# Properties predicted by machine learning for possibly hypothetical materials (not calculations)

Calculations on Ca2HgBi2 (Cmc21) with ML-r2SCAN+rVV10 yield a C_abs/V of a small sphere in water (700–1350 nm) of 2.43 μm²/μm³. With ML-r2SCAN meta-GGA, we obtain for Au1 Ba1 In6 (P4/mmm) a C_abs/V of a small sphere in water (700–1350 nm) of 4.83 μm²/μm³.